About these data: all values are estimated by a machine-learned model of the named method and are neither calculated nor measured. Some random noise has been added.

The surrogate HSE06 functional places the complex binding energy (sum of the two neutral formation energies minus that of the neutral pair) for the Sn_Mo substitutional defect and substitutional F on the Se site on neighbouring sites in 1L-MoSe$_{2}$ at 1.8 eV.
Estimated interface segregation energy (lowest-energy interface site minus semiconductor bulk site) for As occupying one Si site sitting between the V$_{3}$Ge film and the SiGe(110) surface (remark: an idealized interface) (surrogate r²SCAN): -1.0 eV.
For the Cr_i defect at the Si(100) face beneath a layer of amorphous Al$_{2}$Mg$_{2}$O$_{5}$ (remark: an idealized interface; a learned potential made the glass), the segregation energy (best interface site versus semiconductor bulk, negative values favour pile-up) expected from surrogate r²SCAN is about 0.3 eV.
The surrogate HSE06 prediction for the Eb (neutral pair from neutral constituents, positive means attraction) of C on O's site next to Hf on La's site in hexagonal La2O3 (P-3m1) is about 3.1 eV.
The binding energy (positive if they attract) (between neutral defects) for Zr_i-Ni_i in α-germanium, according to surrogate HSE06, is 0.9 eV.
In the surrogate r²SCAN description of a single W interstitial sitting between the TaGe$_{2}$ film and the Si(110) surface (remark: an idealized interface), the interfacial segregation energy (energy at the preferred interface site, taking the semiconductor interior as zero) is -2.5 eV.
System: an interface between amorphous AlO$_{1.29}$N$_{0.14}$ and Si(100) containing substitutional Sn on the Si site (remark: an idealized interface; a learned potential made the glass); functional: surrogate r²SCAN; interfacial dopant segregation energy: -0.3 eV.
Applied to the FeCo$_{2}$Si/Si(110) heterointerface hosting substitutional Sb (remark: an idealized interface), surrogate r²SCAN gives the energy of segregation (dopant at the optimal interface site minus dopant in the semiconductor) as about -0.8 eV.
Result for Sn(100) on MoSi-terminated Mo$_{3}$Si(001) (A15 type) with a sheet density of 8.4e14 H atoms per cm² between them (remark: not checked against measurements), surrogate r²SCAN level, relaxed work of separation (impurity left on the energetically preferred surface): 0.59 J m⁻².
With exchange and correlation described by surrogate HSE06, the complex binding energy (energy cost of separating the pair) for neutral defects for the complex formed by a Ti-site vacancy and a Sn-on-Ti substitution in rutile TiO2 (No. 136) is -0.3 eV.
What does surrogate HSE06 give for the binding energy Eb (neutral pair from neutral constituents, energy cost of separating the pair) of the Mg_Ge–Taᵢ center in zinc-blende SiGe (F4̄3m, an ordered alloy)? about 2.2 eV.
The surrogate r²SCAN interface segregation energy for one Mn atom in an interstitial position placed at the RhGa-on-Si(100) interface (remark: an idealized interface) is about -2.3 eV.
The predicted relaxed separation energy per unit area for the Pt$_{3}$Sn(111)/V-terminated VB$_{2}$(0001) (aluminium diboride type) interface after the addition of 3.0 atoms/nm² of Cr (remark: this method has passed no lab check, and failed one on pairs that react), using surrogate r²SCAN+rVV10, is about 4.80 J m⁻².
Based on surrogate HSE06, the E_bind (> 0 is attractive) for neutral defects for the zirconium-tungsten pair (Zr_B–W_i) in hexagonal boron nitride is estimated at 1.9 eV.
If surrogate HSE06 is used for a C_La-N_O pair in hexagonal lanthanum sesquioxide (P-3m1), the resulting binding energy (positive if they attract) (between neutral defects) is about 3.90 eV.
